Properties predicted by machine learning for known or invented materials

Calculations on BaAs2O6 (No. 19) (at 300 K) with ML-DFT-r2SCAN yield a lattice thermal conductivity (c) of 2.1 W/(m K).
Calculations on Cs6K3AlSb4 (No. 194) (at 300 K) with ML-r²SCAN+rVV10 yield a lattice thermal conductivity (c) of 0.5 W/(m K).
Calculations on CuNiTaO6 (No. 102) (at 300 K) with ML-r²SCAN+U yield a lattice thermal conductivity (c) of 8 W/(m K).
With ML-DFT-r2SCAN, we obtain for ZnHgTe2 (No. 33) (at 300 K) a lattice thermal conductivity (c) of 0.9 W/(m K).
With ML-DFT-r2SCAN, we obtain for PbWO4 (lead tungstate) (No. 88) (at 300 K) a lattice thermal conductivity (c) of 1.1 W/(m K).
Calculations on KBiS2 (potassium bismuth sulfide) (No. 166) (at 300 K) with ML-r²SCAN+rVV10 yield a lattice thermal conductivity (c) of 1.3 W/(m K).
With ML-DFT-r2SCAN, we obtain for ScAgSeO (Cmm2) (at 300 K) a lattice thermal conductivity (c) of 1.3 W/(m K).
Calculations on KYTe2 (R-3m) (at 300 K) with ML-r²SCAN+rVV10 yield a lattice thermal conductivity (c) of 2.3 W/(m K).